Output of a DFT surrogate:

Ta4CrRu3 (P4/mmm) was studied in ML-r2SCAN meta-GGA, where its plasma frequency equals 4.17 eV.

Within ML-r2SCAN+rVV10, from the Fermi surface, Li3MgPt2 (Pmm2, orthorhombic) is found to have a mean plasma frequency of 5.58 eV.

Within ML-r2SCAN meta-GGA, Ca6CuAl5 (P-3m1, trigonal) is found to have a plasma frequency of 4.17 eV.

Cr9Ni3Ir2O24 (P4/nmm) was studied in ML-r2SCAN+U, where its plasma frequency equals 1.16 eV.

Ta3V3Ni6B4N2 (Pmn21, orthorhombic) was studied in ML-r2SCAN meta-GGA, where its plasma frequency equals 1.99 eV.

Within ML-r2SCAN meta-GGA, Sc2CuZn (Fm-3m, cubic) is found to have a plasma frequency of 4.83 eV.

Within ML-r2SCAN meta-GGA, PMn6Ge6 (Immm, orthorhombic) is found to have a plasma frequency of 2.79 eV.

Within ML-r2SCAN meta-GGA, Ba2FeGa4Ge3 (Pm-3m, cubic) is found to have a plasma frequency of 2.50 eV.

Within ML-r2SCAN meta-GGA, BaCuZn (P-6m2, hexagonal) is found to have a plasma frequency of 4.81 eV.

Within ML-r2SCAN meta-GGA, Ba2Mg3Ga2 (C2/m) is found to have a plasma frequency of 3.12 eV.

CeYNb7 (Immm) was studied in ML-r2SCAN meta-GGA, where its plasma frequency equals 3.84 eV.

Sc18Rh5Pb10Au (Cmmm, orthorhombic) was studied in ML-r2SCAN meta-GGA, where its plasma frequency equals 2.00 eV.